Approximate values from a learned model for known or invented materials (not calculations):

We ran ML-r2SCAN+rVV10 on R-3m MgCN2(01-12) on P63/mmc AgAlO2(11-20) (remark: this method failed a lab check) and found that its work of separation is 0.94 J/m².

When a film of m-LaVO4(010) on monoclinic ScNbO4(010) is calculated with ML-r2SCAN+rVV10 (remark: this method failed a lab check), the work of separation is 1.16 J/m².

We ran ML-r2SCAN+rVV10 on a film of NaCl-type LiI(100) on orthorhombic GeF2(100) (remark: this method failed a lab check) and found that its work of separation is 0.31 J/m².

When a film of trigonal Li2ZrF6(10-11) on SnSe(100) [Pnma] is calculated with ML-r2SCAN+rVV10 (remark: this method failed a lab check), the work of separation is 0.17 J/m².

When a film of orthorhombic LaRhO3(110) on orthorhombic AlGaN2(100) [wurtzite (11-20)] is calculated with ML-r2SCAN+rVV10 (remark: this method failed a lab check), the work of separation is 2.18 J/m².

When Pmmn Cu3Al(100) on P63mc GaN(10-10), fit 3 is calculated with ML-r2SCAN+rVV10 (remark: this method failed a lab check), the work of separation is 2.13 J/m².

When a film of face-centered cubic Pt(111) on tetragonal InGaSb2(001) [zincblende (100)] is calculated with ML-r2SCAN+rVV10 (remark: this method failed a lab check), the work of separation is 2.47 J/m².

We ran ML-r2SCAN+rVV10 on a film of orthorhombic Fe3C(010) on cubic BaMoO3(100) (remark: this method failed a lab check) and found that its work of separation is 3.17 J/m².

When a film of FeSi-type PdGa(100) on orthorhombic Au2O3(110) is calculated with ML-r2SCAN+rVV10 (remark: this method failed a lab check), the work of separation is 3.28 J/m².

We ran ML-r2SCAN+rVV10 on a film of orthorhombic BaNb2O6(010) on hexagonal MoTe2(0001) (remark: this method failed a lab check) and found that its work of separation is 0.35 J/m².

When Pm-3m ScPt(110) on Pm-3m TlCl(110) is calculated with ML-r2SCAN+rVV10 (remark: this method failed a lab check), the work of separation is 1.16 J/m².

When a film of SnSe(111) [Cmcm] on hexagonal MoSe2(0001) is calculated with ML-r2SCAN+rVV10 (remark: this method failed a lab check), the work of separation is 0.38 J/m².